# Surrogate-model predictions for materials that may not exist

We ran ML-r2SCAN+rVV10 on a film of Pm-3m YPt3(111) on P4/nmm SrTiN2(001) (remark: this method failed a lab check) and found that its interface separation energy is 1.5 J m-2.

We ran ML-HSE06 hybrid DFT on a Cl(S) center in NbS4 (C2/c) (remark: further charges may be stable) and found that its transition level ε(−/0) measured from the VBM is 0.5 eV.

We ran ML-r2SCAN meta-GGA on Ca8AuZn2 (Cm) and found that its intraband plasma frequency is 2.4 eV.

When the (0 0 1) face of anyuiite (AuPb2) is calculated with ML-r2SCAN meta-GGA, the E_vac − EF is 3.9 eV.

When Ca-doped Ta2O5 glass (15 cation % Ca) is calculated with ML-r2SCAN+rVV10 (remark: a learned potential made the glass), the gravimetric density is 7.2 g/cm3.

When the (10-14) surface of ZnMgSTe3 (R3) is calculated with ML-r2SCAN+rVV10, the surface formation energy is 0.4 J m-2.

When LuNaS10Sn4 (P-1) is calculated with ML-HSE06 hybrid DFT, the estimated energy band gap is 2.1 eV.

We ran ML-r2SCAN+rVV10 on ScH9C5ClF (P-1) and found that its CBM effective mass is 10 m0.

When PtRhTaV (Pmmm) is calculated with ML-r2SCAN meta-GGA, the intraband plasma frequency is 4.7 eV.

When the interface between rhodium monoarsenide and O-terminated diamond(111) is calculated with ML-r2SCAN meta-GGA, the interfacial energy per unit area (γ_int) is -1.8 J m-2.

When largely disordered Sc3Ni on amorphous ZrO2 with 7 O/nm² between them is calculated with ML-r2SCAN meta-GGA (remark: a learned potential made the glass; this method failed a lab check), the effective workfunction Φ_eff is 3.5 eV.

When a CrGaMn5Re2Ta3(1 1 1) slab (Pm) is calculated with ML-r2SCAN meta-GGA, the E_vac − EF is 4.2 eV.

When CGaNSi (Pmn21) is calculated with ML-r2SCAN meta-GGA, the directionally averaged lattice thermal conductivity κl at 300 K for a monoisotopic composition (Peierls–Boltzmann equation, r2SCAN) is 182 W/(m·K).

When the interface of Al0.375In0.625As with MgSe0.8125S0.1875, coherently strained to (001)-oriented GaSb is calculated with ML-HSE06 with spin–orbit coupling (remark: this method failed a lab check), the valence-band edge of the first layer above that of the second layer is 1.7 eV.

When NdInN2 (I-42d) is calculated with ML-r2SCAN meta-GGA, the K0 is 111 GPa.

When a stack with a mixed oxide of indium (50%) and tin (50%) between amorphous SiO2 and amorphous HfO2 is calculated with ML-r2SCAN meta-GGA (remark: a learned potential made the glass; this method failed a lab check; the HfO2 is largely crystalline), the ΔVth is -0.08 V.

When Si0.5Ge0.5/Ge on GaAs(001) is calculated with ML-HSE06 with spin–orbit coupling (remark: this method failed a lab check), the conduction-band edge of the second layer above that of the first layer is 0.3 eV.

We ran ML-r2SCAN, quasi-harmonic to first order on CuInS4Zn2 (I-42m) and found that its r²SCAN orientation-averaged coefficient of linear thermal expansion at 300 K is 8 10⁻⁶/K.

We ran ML-r2SCAN+rVV10 on a film of Pm-3m Ti3AlN(110) on P-3m1 lanthanum(III) selenide (0001) (remark: this method failed a lab check) and found that its interface separation energy is 1.9 J m-2.

When Mo in hcp Co at 550 K is calculated with ML-r2SCAN meta-GGA, the Gibbs free energy of grain boundary segregation is -0.3 eV.

When MgPd9Au2 (P4/mmm) is calculated with ML-r2SCAN meta-GGA, the intraband plasma frequency is 5.1 eV.

When Mg3S2Se2Zn (P-1) is calculated with ML-HSE06+D3, the formation energy is -1.3 eV atom⁻¹.

When Ca2Si (Pnma) is calculated with ML-r2SCAN meta-GGA (remark: without LO-TO splitting), the maximum zone-center phonon frequency (no LO-TO splitting) is 276 cm⁻¹.

We ran ML-r2SCAN meta-GGA on an AgAuTh(01-15) slab (R-3c) and found that its surface formation energy is 1.2 J m-2.